{"formula": "tetragonal CuScAs₂ (101)", "sg": "P4/nmm", "xc": "ML-r²SCAN", "work function φ [eV]": 4.73}
{"formula": "rhombohedral Ba₃GaB₃O₉ (101̄0)", "sg": "R3̄", "case": "from the bulk band edges", "xc": "ML-r²SCAN", "ionization potential (IP) [eV]": 5.51}
{"formula": "tetragonal W₁₀Tc₄Y₄Na₅O₄₀F₁₃", "sg": "I4̄", "case": "substitutional tantalum impurity at the yttrium site (TaY)", "xc": "ML-r²SCAN with HSE06 band edges", "remark": "further charges may be stable", "(0/+) defect level above the top of the valence band [eV]": 2.42}
{"formula": "orthorhombic MoMg₃N₄", "sg": "Pmn2₁", "case": "hydrogen interstitial defect (Hᵢ)", "xc": "ML-DD-RSH-CAM", "remark": "further charges may be stable", "(−/0) defect level above the top of the valence band [eV]": 3.93}
{"formula": "La2Rh3Au4", "sg": "Fmmm", "case": "(012) surface", "xc": "ML-r²SCAN", "work function φ [eV]": 3.95}
{"formula": "orthorhombic NbMg₂Sb₃", "sg": "Cmc2₁", "case": "neutral vacancy on the antimony sublattice (VSb), Sb-rich conditions", "xc": "ML-r²SCAN", "defect formation enthalpy ΔH_f [eV]": 2.29}
{"formula": "tetragonal AgY₃N", "sg": "P4/nmm", "xc": "ML-r²SCAN+rVV10", "plasma frequency [eV]": 2.67}
{"formula": "non-crystalline Ti₀.₆₂Si₀.₂₇Y₀.₁₁Ox", "xc": "ML-r²SCAN+rVV10", "remark": "a learned potential made the glass", "Young's modulus [GPa]": 101}
{"formula": "NaAl(SeO3)2", "sg": "Pnma", "xc": "ML-r²SCAN", "average electron effective mass [m₀]": 1.74}
{"formula": "monoclinic La₂SiO₅(010) on an orthorhombic SrHfO₃(001) substrate", "xc": "ML-r²SCAN+rVV10", "remark": "this method failed a lab check", "work of separation (WoS) [J/m2]": 1.54}
{"formula": "In0.1875Al0.125Ga0.6875As/Zn0.125Mg0.875S0.3125Se0.6875 on InP(110)", "xc": "ML-HSE06 + SOC", "remark": "this method failed a lab check", "VBM of In₀.₁₈₇₅Al₀.₁₂₅Ga₀.₆₈₇₅As relative to Zn₀.₁₂₅Mg₀.₈₇₅S₀.₃₁₂₅Se₀.₆₈₇₅ [eV]": 1.89}
{"formula": "ZrIr₂/Ge(110) contact", "xc": "ML-r²SCAN", "interfacial energy γ [J/m2]": 0.60}
{"formula": "tetragonal Sn₃Pd₂RuMg₃", "sg": "I4̄2m", "xc": "ML-r²SCAN", "estimated electronic band gap [eV]": 0.00}
{"formula": "In₀.₂₅Ga₀.₇₅As₀.₃₁₂₅Sb₀.₆₈₇₅/In₀.₈₁₂₅Al₀.₁₈₇₅As₀.₃₁₂₅P₀.₆₈₇₅ interface, pseudomorphic on GaAs(001)", "xc": "ML-HSE06 + SOC", "remark": "this method failed a lab check", "VBM of In₀.₂₅Ga₀.₇₅As₀.₃₁₂₅Sb₀.₆₈₇₅ relative to In₀.₈₁₂₅Al₀.₁₈₇₅As₀.₃₁₂₅P₀.₆₈₇₅ [eV]": 1.18}
{"formula": "film of a-Be₂Al₂O₅ on Si", "xc": "ML-r²SCAN with hybrid band edges", "remark": "a learned potential made the glass; this method failed a lab check", "conduction band offset (barrier for electrons) [eV]": 2.09}
{"formula": "MgS0.5Se0.5/Ge on In0.25Ga0.75As(001)", "xc": "ML-HSE06 + SOC", "remark": "this method failed a lab check", "VBM of MgS₀.₅Se₀.₅ relative to Ge [eV]": -2.35}